crystal & functional & remark & n-type Schottky barrier [eV] \\
\hline
NbNi3 on InAs (001) & ML-r2SCAN with HSE06 band edges & this method failed a lab check & -0.33 \\